Compound  Theory  Remark  n (λ = 633 nm)
amorphous Zn55Bi36Mo9 oxide  ML-r²SCAN with HSE06's shift  a learned potential made the glass; this method failed a lab check  2.221
(TeO2)0.68(MgO)0.32 glass  ML-r²SCAN with HSE06's shift  a learned potential made the glass; this method failed a lab check  2.020